Estimates for ideal, clean interfaces

{"formula": "α-V₃S(101) on a B2 PrCd(111) substrate", "xc": "ML-r²SCAN+rVV10", "work of separation W_sep [J m-2]": 2.53}
{"formula": "cubic Li₂S(110) on a tetragonal Na₂HgO₂(110) substrate", "xc": "ML-r²SCAN+rVV10", "work of separation W_sep [J m-2]": 0.6}
{"formula": "monoclinic Co₂Al₉(001) on a 3R-CuCrO₂(01-12) substrate", "xc": "ML-r²SCAN+rVV10", "remark": "this method failed a lab check: work of separation", "work of separation W_sep [J m-2]": 1.88}
{"formula": "P6/mmm YSi2(11-20) on Pnma HfSi(210)", "xc": "ML-r²SCAN+rVV10", "work of separation W_sep [J m-2]": 1.78}
{"formula": "tetragonal Ba₂CaWO₆(110) on a tetragonal InGaAs₂(100) [zincblende (110)] substrate", "xc": "ML-r²SCAN+rVV10", "work of separation W_sep [J m-2]": 0.77}
{"formula": "cubic PbS(111) on a tetragonal MgF₂(101) substrate", "xc": "ML-r²SCAN+rVV10", "work of separation W_sep [J m-2]": 0.23}
{"formula": "trigonal Ta₂C(01-11) on a trigonal BaMg₂Bi₂(10-11) substrate", "xc": "ML-r²SCAN+rVV10", "remark": "this method failed a lab check: work of separation", "work of separation W_sep [J m-2]": 1.28}
{"formula": "hexagonal V₂AlC(0001) on a face-centered cubic Au(100) substrate", "xc": "ML-r²SCAN+rVV10", "work of separation W_sep [J m-2]": 4.09}
{"formula": "tetragonal Ba₂Nb₅O₉(001) on a hexagonal TaS₂(0001) substrate", "xc": "ML-r²SCAN+rVV10", "work of separation W_sep [J m-2]": 1.82}
{"formula": "Pm-3m ZrRu(100) on Fm-3m Ir(111)", "xc": "ML-r²SCAN+rVV10", "work of separation W_sep [J m-2]": 5.42}
{"formula": "Al₃Sc(111)/delafossite-type PtCoO₂(11−20)", "xc": "ML-r²SCAN+rVV10", "remark": "this method has passed no lab check, and failed one on pairs that react", "work of separation W_sep [J m-2]": 3.52}
{"formula": "Mg(0001)/scheelite-type HfGeO₄(001)", "xc": "ML-r²SCAN+rVV10", "remark": "this method failed a lab check: a work of adhesion's change between two substrates", "work of separation W_sep [J m-2]": 1.34}
{"formula": "L12 NbRh₃(110) on an orthorhombic LiC(011) substrate", "xc": "ML-r²SCAN+rVV10", "remark": "this method failed a lab check: work of separation", "work of separation W_sep [J m-2]": 2.34}
{"formula": "orthorhombic Rh₂O₃(100) on a hexagonal GaN(11-20) substrate", "xc": "ML-r²SCAN+rVV10", "work of separation W_sep [J m-2]": 3.22}
{"formula": "P63/mcm Zr5Al3C(0001) on P6/mmm LaCu2(0001)", "xc": "ML-r²SCAN+rVV10", "work of separation W_sep [J m-2]": 3.11}
{"formula": "R-3m Y2C(10-14) on P-1 HfZrO4(001) [baddeleyite (001)]", "xc": "ML-r²SCAN+rVV10", "remark": "this method failed a lab check: work of separation", "work of separation W_sep [J m-2]": 2.57}